Task: estimate the ML-HSE06 result for tetragonal ordered BeSn0.5Si0.5P2 (#82).
Answer: electronic contribution to the dielectric constant 9.0